Task: estimate the ML model of a dielectric-dependent hybrid+SOC result for LaAlxY1−xO3 (x = 0.5)/BaSnO3, coherently strained to (001)-oriented BaSnO3 (remark: this method failed a lab check).
Answer: VBM of LaAl0.5Y0.5O3 relative to BaSnO3 0.51 eV

Q: What does an ML model of a dielectric-dependent hybrid+SOC give for β-(AlxIn1−x)2O3 (x = 0.75)/β-Al0.75In0.5Ga0.75O3, coherently strained to (010)-oriented β-Ga2O3 (remark: this method failed a lab check)?
A: The VBM of β-Al1.5In0.5O3 relative to β-Al0.75In0.5Ga0.75O3 is -0.27 eV.

Q: What does an ML model of a dielectric-dependent hybrid+SOC give for CaxPb1−xZrO3 (x = 0.5)/BiScO3, coherently strained to (001)-oriented SrTiO3 (remark: this method failed a lab check)?
A: The VBM of Ca0.5Pb0.5ZrO3 relative to BiScO3 is 0.24 eV.

Task: estimate the ML model of a dielectric-dependent hybrid+SOC result for LaxBi1−xLuO3 (x = 0.5)/BaxSr1−xZrO3 (x = 0.5), coherently strained to (001)-oriented Ba0.5Pb0.5Hf0.25Sn0.75O3 (remark: this method failed a lab check).
Answer: VBM of La0.5Bi0.5LuO3 relative to Ba0.5Sr0.5ZrO3 1.26 eV

Task: estimate the ML model of a dielectric-dependent hybrid+SOC result for CaSnO3/SrZrxGe1−xO3 (x = 0.5), coherently strained to (001)-oriented YLuO3 (remark: this method failed a lab check).
Answer: VBM of CaSnO3 relative to SrZr0.5Ge0.5O3 -0.36 eV

Task: estimate the ML model of a dielectric-dependent hybrid+SOC result for YLuO3/KNbO3, coherently strained to (001)-oriented KNbO3 (remark: this method failed a lab check).
Answer: VBM of YLuO3 relative to KNbO3 0.23 eV

Task: estimate the ML model of a dielectric-dependent hybrid+SOC result for KxNa1−xTaO3 (x = 0.5)/LaAlxIn1−xO3 (x = 0.75), coherently strained to (001)-oriented KNbO3 (remark: this method failed a lab check).
Answer: VBM of K0.5Na0.5TaO3 relative to LaAl0.75In0.25O3 -0.08 eV

Q: What does an ML model of a dielectric-dependent hybrid+SOC give for Sr0.5Ca0.5Hf0.25Sn0.75O3/AgNbxSb1−xO3 (x = 0.75), coherently strained to (001)-oriented KTa0.25Nb0.75O3 (remark: this method failed a lab check)?
A: The VBM of Sr0.5Ca0.5Hf0.25Sn0.75O3 relative to AgNb0.75Sb0.25O3 is -1.21 eV.

Task: estimate the ML model of a dielectric-dependent hybrid+SOC result for BiScxLu1−xO3 (x = 0.5)/LaAlxY1−xO3 (x = 0.75), coherently strained to (001)-oriented PrScO3 (remark: this method failed a lab check).
Answer: VBM of BiSc0.5Lu0.5O3 relative to LaAl0.75Y0.25O3 0.79 eV

Q: What does an ML model of a dielectric-dependent hybrid+SOC give for β-Al1.25In0.25Ga0.5O3/β-(AlxIn1−x)2O3 (x = 0.75), coherently strained to (010)-oriented β-Al0.75In0.5Ga0.75O3 (remark: this method failed a lab check)?
A: The VBM of β-Al1.25In0.25Ga0.5O3 relative to β-Al1.5In0.5O3 is 0.11 eV.

Q: What does an ML model of a dielectric-dependent hybrid+SOC give for SrSnxTi1−xO3 (x = 0.5)/KNbO3, coherently strained to (001)-oriented NdGaO3 (remark: this method failed a lab check)?
A: The VBM of SrSn0.5Ti0.5O3 relative to KNbO3 is -0.29 eV.

Task: estimate the ML model of a dielectric-dependent hybrid+SOC result for Ba0.5Pb0.5Hf0.25Sn0.75O3/KTaxNb1−xO3 (x = 0.75), coherently strained to (001)-oriented LaInO3 (remark: this method failed a lab check).
Answer: VBM of Ba0.5Pb0.5Hf0.25Sn0.75O3 relative to KTa0.75Nb0.25O3 0.02 eV

Q: What does an ML model of a dielectric-dependent hybrid+SOC give for NaTaO3/LaScO3, coherently strained to (001)-oriented SrTiO3 (remark: this method failed a lab check)?
A: The VBM of NaTaO3 relative to LaScO3 is -0.36 eV.

Q: What does an ML model of a dielectric-dependent hybrid+SOC give for PbZrxSn1−xO3 (x = 0.75)/PbHfO3, coherently strained to (001)-oriented PbZr0.75Sn0.25O3 (remark: this method failed a lab check)?
A: The VBM of PbZr0.75Sn0.25O3 relative to PbHfO3 is -0.09 eV.

Task: estimate the ML model of a dielectric-dependent hybrid+SOC result for PbGeO3/NaSbO3, coherently strained to (001)-oriented SrTiO3 (remark: this method failed a lab check).
Answer: VBM of PbGeO3 relative to NaSbO3 1.66 eV

Q: What does an ML model of a dielectric-dependent hybrid+SOC give for LaxBi1−xLuO3 (x = 0.5)/BaxSr1−xZrO3 (x = 0.5), coherently strained to (001)-oriented LaInO3 (remark: this method failed a lab check)?
A: The VBM of La0.5Bi0.5LuO3 relative to Ba0.5Sr0.5ZrO3 is 1.24 eV.